These calculated values have been blurred a little, so none is exact

approximate HSE06 predicts that diffusing Al interstitials carrying total charge +3 in SiC (4H) has a kinetic barrier to long-range diffusion (within the (0 0 1) plane) of 2.33 eV. approximate HSE06 predicts that one Na atom in an interstitial position adjacent to a single N atom replacing O in quartz (SiO2) in P3221 has a binding energy (Fermi level at the valence band's top) of -1.13 eV. approximate HSE06 gives a complex of Se replacing an As atom and Sn substituting for Ga in zinc-blende GaAs a +2/0 thermodynamic level (from VBM) of 1.01 eV. approximate HSE06 gives C on the O site paired with C on the O site in sapphire (Al2O3) (remark: C_O–C_O(-4) may not be converged; a level of C_O–C_O may be missing) an equilibrium binding energy at the conduction band's bottom of -0.15 eV. approximate HSE06 gives a complex of substitutional Nb on the Ti sublattice and a vacancy on the O site in anatase TiO2 in I41/amd a binding energy with pair and constituents neutral of -0.26 eV. approximate HSE06 predicts that a vacancy of N next to interstitial H in wurtzite AlN (remark: the atom fills the vacancy) has a transition level for +2/0 relative to the VBM of 2.73 eV. approximate HSE06 gives the N_O-N_O complex in HfSiO4 in I41/amd a binding energy of the pair in charge state +1 of 2.74 eV. approximate HSE06 gives an interstitial F atom adjacent to O substituting for N in wurtzite GaN in P63mc (remark: O_N–F_i(+2) can rearrange into a lower defect) a +2/0 level relative to the VBM of -0.14 eV. approximate HSE06 gives a nearest-neighbor pair of a V_Sb vacancy and Te replacing a Sb atom in cubic GaSb (remark: Te_Sb–v_Sb(0) can rearrange into a lower defect; the host may rearrange around Te_Sb–v_Sb(0); Te_Sb–v_Sb can rearrange into a lower defect; v_Sb can rearrange into a lower defect) a binding energy with pair and constituents neutral of 1.17 eV. approximate HSE06 gives P at a site normally held by S adjacent to a single H interstitial in 2H-MoS2 in P63/mmc a binding energy (positive if they attract) (between neutral defects) of 2.62 eV. approximate HSE06 gives the 1NN complex of substitutional N on the O site with a single Mg vacancy in rock-salt MgO (remark: N_O–v_Mg(+5) may not be converged; N_O–v_Mg(+3) can rearrange into a lower defect; N_O–v_Mg can rearrange into a lower defect) a ε(+5/+3) referenced to the valence band edge of 0.33 eV. approximate HSE06 gives carbon on the silicon site next to carbon at a silicon site in β-Si3N4 a binding energy of the 0 complex of -0.34 eV. approximate HSE06 predicts that the V_N defect next to a single C atom replacing N in orthorhombic Si2N2O (remark: C_N–v_N can rearrange into a lower defect; v_N can rearrange into a lower defect) has a binding energy (positive if they attract) (C_N(-1) + v_N(-1) → C_N–v_N(-2)) of -0.77 eV. approximate HSE06 predicts that a vacant indium site beside tungsten in place of one indium atom in crystalline InGaZnO4, with Ga and Zn ordered in rows (remark: W_In(+3) may not be converged) has a binding energy (Fermi level at mid-gap) of 3.66 eV. approximate HSE06 gives the S-on-C substitution with the P-on-C substitution as its nearest neighbour in diamond a binding energy (positive if they attract) (between neutral defects) of 0.72 eV. approximate HSE06 gives a nearest-neighbor pair of a vacant Se site and In in place of one Zn atom in cubic ZnSe a binding energy for In_Zn(+1) + v_Se(0) → In_Zn–v_Se(+1) of 1.35 eV. approximate HSE06 predicts that substitutional F on the O sublattice next to a vacancy on the Hf site in polar orthorhombic HfO2 (remark: F_O–v_Hf(-5) may not be converged; F_O–v_Hf can rearrange into a lower defect) has a transition level for -3/-5 relative to the VBM of 5.73 eV. approximate HSE06 predicts that a complex of Ga occupying one Ge site and the Al_Ge substitutional defect at nearest-neighbour separation in rutile GeO2 has a -1/-2 thermodynamic level (from VBM) of 0.68 eV. approximate HSE06 predicts that substitutional C on the P site and Be on the In sublattice side by side in zinc-blende InP has a charge-neutral pair binding energy of 0.11 eV. approximate HSE06 gives a beryllium atom occupying a boron site paired with a missing boron atom in h-BN (remark: Be_B–v_B(-3) may not be converged; Be_B–v_B can rearrange into a lower defect; v_B can rearrange into a lower defect) a binding energy for Be_B(-1) + v_B(-2) → Be_B–v_B(-3) of -1.1 eV. approximate r2SCAN predicts that Ca_Y + V_Y complex with charge -4 in YOF (rhombohedral) (remark: The guest and the vacancy have formal charges of one sign, so they may repel, and be kept together only by the definition) has a kinetic barrier to long-range diffusion (within the (0 0 1) plane) of 3.14 eV. approximate HSE06 gives the nearest-neighbour configuration of the H interstitial and an extra H atom between lattice sites in rutile SnO2 a binding energy when E_F lies at the conduction band's bottom of -0.27 eV. approximate HSE06 predicts that a complex of P replacing a Ge atom and a V_Ge vacancy in SiGe, ordered as zinc blende (the real alloy is random) (remark: P_Ge–v_Ge(0) can rearrange into a lower defect; P_Ge–v_Ge(-1) can rearrange into a lower defect; the host may rearrange around P_Ge–v_Ge(-1); P_Ge–v_Ge can rearrange into a lower defect) has a 0/-1 ionization level above the VBM of 0.51 eV. approximate HSE06 gives the Sn_Si-Cu_i pair in diamond cubic Si a pair binding energy for a Fermi level at the conduction band's bottom of -0.23 eV.